Task: estimate the ML-r²SCAN result for Sc₃Ir₃Ge₂B (P-62m).
Answer: Drude plasma frequency 4.14 eV

Q: What does ML-r²SCAN give for NiPt₄InGe (P4/mmm)?
A: The Drude plasma frequency is 3.98 eV.

Task: estimate the ML-r²SCAN result for Nb₅Pt₄Cu (P4/mmm).
Answer: Drude plasma frequency 5.79 eV

Task: estimate the ML-r²SCAN result for MnPd4In (C2/m).
Answer: Drude plasma frequency 4.80 eV

Q: What does ML-r²SCAN give for Sr5Si2BrF (I4/mcm)?
A: The Drude plasma frequency is 0.44 eV.

Task: estimate the ML-r²SCAN result for Ca₃Zr₄Ti₈Ir₁₀Rh₅ (P2/m).
Answer: Drude plasma frequency 2.83 eV

Task: estimate the ML-r²SCAN result for CrNiIr₂ (Pmmm).
Answer: Drude plasma frequency 5.23 eV

Task: estimate the ML-r²SCAN result for Hf3Si (P63/mmc).
Answer: Drude plasma frequency 3.40 eV

Q: What does ML-r2SCAN+rVV10 give for CaLa₂ZrAs₄ (P2/m)?
A: The Drude plasma frequency is 1.41 eV.

Task: estimate the ML-r²SCAN result for Y5CrGa9Au2 (C2/m).
Answer: Drude plasma frequency 2.38 eV

Task: estimate the ML-r²SCAN result for Ca4Pt2Au5 (P2/m).
Answer: Drude plasma frequency 4.17 eV

Task: estimate the ML-r²SCAN result for Tb2BeGe2 (P4/mbm).
Answer: Drude plasma frequency 2.86 eV

Q: What does ML-r²SCAN give for CuPtRuAl (F-43m)?
A: The Drude plasma frequency is 5.13 eV.

Task: estimate the ML-r²SCAN result for Ba₆NiF (R-3).
Answer: Drude plasma frequency 1.48 eV

Q: What does ML-r²SCAN give for Ag₆ZnSn (Amm2)?
A: The Drude plasma frequency calculated with r2SCAN is 6.85 eV.

Task: estimate the ML-r²SCAN result for Ti2FeRu3Rh2B2 (Pbam).
Answer: Drude plasma frequency 2.49 eV

Q: What does ML-r²SCAN give for Y₂Pt₃CuSn₄ (P-4m2)?
A: The Drude plasma frequency is 4.98 eV.

Task: estimate the ML-r²SCAN result for Mg3Pd2PtZn3 (P-62m).
Answer: Drude plasma frequency 5.94 eV

Task: estimate the ML-r²SCAN result for CoPt₂Te₆ (C2/m).
Answer: Drude plasma frequency 2.82 eV

Q: What does ML-r²SCAN give for In3Cu6Ag3SnAu (Pmmn)?
A: The Drude plasma frequency is 6.85 eV.

Q: What does ML-r²SCAN give for Ba₂Mg₄CoRh₃ (P-4m2)?
A: The Drude plasma frequency is 2.47 eV.

Task: estimate the ML-r²SCAN result for Y₄FeAu (C2/c).
Answer: Drude plasma frequency 1.76 eV

Task: estimate the ML-r²SCAN result for Sc2Co12As7 (P-6).
Answer: Drude plasma frequency 1.37 eV

Q: What does ML-r²SCAN give for MgFe₂Pd₂ (I4/mmm)?
A: The Drude plasma frequency is 5.77 eV.

Q: What does ML-r²SCAN give for AuPt₁₁Ir (C2/m)?
A: The Drude plasma frequency is 5.24 eV.

Task: estimate the ML-r²SCAN result for Ca₄Ag₃Ga (P4/mmm).
Answer: Drude plasma frequency 5.32 eV

Q: What does ML-r²SCAN give for Ti₂WOs (Fm-3m)?
A: The Drude plasma frequency is 7.26 eV.

Q: What does ML-r²SCAN give for MgGaTe2 (Cmmm)?
A: The Drude plasma frequency is 3.49 eV.

Q: What does ML-r²SCAN give for Hf₅Ge₄ (C2/m)?
A: The Drude plasma frequency is 2.92 eV.

Q: What does ML-r²SCAN give for YCu2F8 (P-6m2)?
A: The Drude plasma frequency is 1.17 eV.

Q: What does ML-r2SCAN+rVV10 give for Sc₇AlMn₄ (C2/m)?
A: The Drude plasma frequency is 1.60 eV.

Q: What does ML-r²SCAN give for Mg₂Pt₅Ga (Pbam)?
A: The Drude plasma frequency is 3.78 eV.